Estimates for ideal, clean interfaces

| compound | functional | remark | result |
|---|---|---|---|
| orthorhombic Nb$_{5}$B$_{6}$(010)/hexagonal Hf(10-11) | surrogate r²SCAN+rVV10 | - | work of interfacial separation 4.56 J/m^2 |
| cubic PtAl(110)/orthorhombic Ag$_{2}$GeO$_{3}$(001) | surrogate r²SCAN+rVV10 | this method failed a lab check: work of separation | work of interfacial separation 2.87 J/m^2 |
| hexagonal LaGa$_{2}$(10-12)/tetragonal K$_{2}$HgO$_{2}$(001) | surrogate r²SCAN+rVV10 | this method failed a lab check: work of separation | work of interfacial separation 1.5 J/m^2 |
| cubic La$_{2}$O$_{3}$(110)/trigonal BaMg$_{2}$Bi$_{2}$(10-11) | surrogate r²SCAN+rVV10 | - | work of interfacial separation 1 J/m^2 |
| Cu(001) on ReB2(11−20) (rhenium diboride structure) | surrogate r²SCAN+rVV10 | this method has passed no lab check, and failed one on pairs that react | work of separation (WoS) 3.95 J/m^2 |
| hexagonal Mg(10-10)/cubic ZrRu(100) | surrogate r²SCAN+rVV10 | - | work of interfacial separation 3.52 J/m^2 |
| Au(001) on MgF2(110) (rutile structure) | surrogate r²SCAN+rVV10 | this method failed a lab check: a work of adhesion's change between two substrates | work of separation (WoS) 0.53 J/m^2 |
| hcp Os(10-11)/SiO$_{2}$(001) (P4$_{1}$2$_{1}$2) | surrogate r²SCAN+rVV10 | this method failed a lab check: work of separation | work of interfacial separation 2.15 J/m^2 |
| cubic MgAu(100)/orthorhombic SrSn(111) | surrogate r²SCAN+rVV10 | - | work of interfacial separation 1.6 J/m^2 |
| antifluorite Rh$_{2}$P(110)/orthorhombic La$_{3}$TaO$_{7}$(001) | surrogate r²SCAN+rVV10 | this method failed a lab check: work of separation | work of interfacial separation 1.46 J/m^2 |
| hexagonal Pr(0001)/tetragonal FePd(101) | surrogate r²SCAN+rVV10 | - | work of interfacial separation 2.89 J/m^2 |
| hexagonal CuAlO$_{2}$(11-20)/orthorhombic SrCO$_{3}$(001) | surrogate r²SCAN+rVV10 | - | work of interfacial separation 1.22 J/m^2 |
| fcc Ag(111)/hexagonal Si$_{3}$N$_{4}$(10-10) | surrogate r²SCAN+rVV10 | this method failed a lab check: work of separation | work of interfacial separation 1.57 J/m^2 |
| antifluorite Ir$_{2}$P(110)/cubic ScAl$_{3}$(100) | surrogate r²SCAN+rVV10 | - | work of interfacial separation 4.18 J/m^2 |
| bcc V(111)/hexagonal LaSeF(0001) | surrogate r²SCAN+rVV10 | this method failed a lab check: work of separation | work of interfacial separation 1.44 J/m^2 |
| Ni(111) bonded to Al-ended Ti$_{2}$AlC(0001) | surrogate r²SCAN+rVV10 | this method has passed no lab check, and failed one on pairs that react | work of separation (WoS) 4.46 J/m^2 |